Estimated by a model fitted to DFT

{"compound": "α-Co2Si(001) on hexagonal YB2(10-10)", "method": "ML-estimated r2SCAN+rVV10", "interfacial work of separation [J/m2]": 4.81}
{"compound": "rhombohedral Zr3O(0001) on SiO2(101) [I-42d]", "method": "ML-estimated r2SCAN+rVV10", "remark": "this method failed a lab check: work of separation", "interfacial work of separation [J/m2]": 3.1}